orthorhombic Sn8Ir3Pt24Au [Cmc21, no. 36] by ML-DFT (r2SCAN) -> interband part of Im ε(ω) at a photon energy of 1.5 eV 37.2
tetragonal CaCr2As2 [I4/mmm, no. 139] by ML-DFT (r2SCAN) -> interband part of Im ε(ω) at a photon energy of 1.5 eV 9.8
tetragonal Ga6OsRu4Rh [P4mm, no. 99] by ML-DFT (r2SCAN) -> interband part of Im ε(ω) at a photon energy of 1.5 eV 4.87
monoclinic La8Sr2Mg [C2/m, no. 12] by ML-DFT (r2SCAN) -> interband part of Im ε(ω) at a photon energy of 1.5 eV 29.1
tetragonal Zr2PdPtTa2Al2 [P-4m2, no. 115] by ML-DFT (r2SCAN) -> interband part of Im ε(ω) at a photon energy of 1.5 eV 29.2
cubic GdHg7 [Fm-3m, no. 225] by ML-DFT (r2SCAN) -> interband part of Im ε(ω) at a photon energy of 1.5 eV 24.2
La2Zn3In [Fmmm] by ML-DFT (r2SCAN) -> interband part of Im ε(ω) at a photon energy of 1.5 eV 21.5
triclinic Gd2Y2Ge3Au [P1, no. 1] by ML-DFT (r2SCAN) -> interband part of Im ε(ω) at a photon energy of 1.5 eV 18.0
C12H2AgCl2B4 [P2/c] by ML-r2SCAN+rVV10 -> interband part of Im ε(ω) at a photon energy of 1.5 eV 1.85
orthorhombic Sr2AuAg3 [Cmmm, no. 65] by ML-DFT (r2SCAN) -> interband part of Im ε(ω) at a photon energy of 1.5 eV 14.1
orthorhombic Sr4InSn3 [Pmmm, no. 47] by ML-DFT (r2SCAN) -> interband part of Im ε(ω) at a photon energy of 1.5 eV 16.8
tetragonal ZrRh2Zn [P4/mmm, no. 123] by ML-DFT (r2SCAN) -> interband part of Im ε(ω) at a photon energy of 1.5 eV 28.0
MgRh4In [C2/m] by ML-DFT (r2SCAN) -> interband part of Im ε(ω) at a photon energy of 1.5 eV 35.3
orthorhombic LaIr2Al3 [Cmcm, no. 63] by ML-DFT (r2SCAN) -> interband part of Im ε(ω) at a photon energy of 1.5 eV 21.0
tetragonal BaAl2PtZn [I4mm, no. 107] by ML-DFT (r2SCAN) -> interband part of Im ε(ω) at a photon energy of 1.5 eV 27.4
La2Cu5Ge3 [Ibam] by ML-DFT (r2SCAN) -> interband part of Im ε(ω) at a photon energy of 1.5 eV 17.4
orthorhombic CoCuZnGa [Pmmm, no. 47] by ML-DFT (r2SCAN) -> interband part of Im ε(ω) at a photon energy of 1.5 eV 20.9
orthorhombic Ba2Pd3CuSi4 [Cmme, no. 67] by ML-DFT (r2SCAN) -> interband part of Im ε(ω) at a photon energy of 1.5 eV 18.5
tetragonal LaMgAl6 [P4/mmm, no. 123] by ML-DFT (r2SCAN) -> interband part of Im ε(ω) at a photon energy of 1.5 eV 42.9
LaRh3PSb [Cmcm] by ML-DFT (r2SCAN) -> interband part of Im ε(ω) at a photon energy of 1.5 eV 21.0
monoclinic Ce2C2Cl [C2/c, no. 15] by ML-DFT (r2SCAN) -> interband part of Im ε(ω) at a photon energy of 1.5 eV 11.5
orthorhombic NbGa12Sn3 [Pnma, no. 62] by ML-DFT (r2SCAN) -> interband part of Im ε(ω) at a photon energy of 1.5 eV 57.8
tetragonal Ag2As [P4/n, no. 85] by ML-DFT (r2SCAN) -> interband part of Im ε(ω) at a photon energy of 1.5 eV 14.9
VNi4Ga [C2/m] by ML-DFT (r2SCAN) -> interband part of Im ε(ω) at a photon energy of 1.5 eV 34.3